Estimates from a network trained on simulations for possibly hypothetical materials (not calculations):

Crystal  Symmetry  Functional  Static ε_r
GaBe₂CuS₄  No. 31  ML-GGA-PBEsol  8.7
CoFeO₄B  No. 62  ML-r²SCAN+U and HSE06  12.0